Output of a DFT surrogate for possibly hypothetical materials (not first-principles results):

According to ML-r2SCAN+rVV10 with HSE06 band edges, Pm-3m Ni3Ge(100) on Pm-3m SrTiO3(110) (remark: this method failed a lab check) has an n-type SBH of 0.20 eV.
According to ML-r2SCAN, the TiZr₂Si₂(100) surface (P4/mbm) has a surface energy per unit area of 2.17 J/m2.
According to ML-r2SCAN+rVV10 with HSE06 band edges, a S monovacancy in BeCd₃S₄ (P-43m) (in the growth that favours it most) (remark: further charges may be stable) has a formation energy with the Fermi level at midgap of 1.16 eV.
At the ML-r2SCAN level, BiIn₁₅MgNa₂Te (Fmmm) shows a predicted E_gap of 0.00 eV.
According to ML-DD-r2SCANH, TiMgS₃ (R3c) has a predicted E_gap of 1.76 eV.
At the ML-r2SCAN level, S3Os5Bi2 (P21/c) shows an E_form of 0.01 eV per atom.
At the ML-PBEsol level, the (211) surface of BaPdSb (Pnma) shows a vacuum work function of 3.19 eV.
According to ML-r2SCAN+U+rVV10, PuScKCl₆ (P-31c) has an E_form of -2.39 eV per atom.